Surrogate-model predictions

Fm-3m ThGe(100) on P63/mmc BN(0001) was studied in ML-predicted r2SCAN+rVV10 (remark: this method failed a lab check: work of separation), where its work of separation (WoS) equals 0.4 J m-2.

Within ML-predicted r2SCAN+rVV10, P-3m1 MgI2(0001) on R-3c TeO3(01-12) is found to have a work of separation (WoS) of 0.3 J m-2.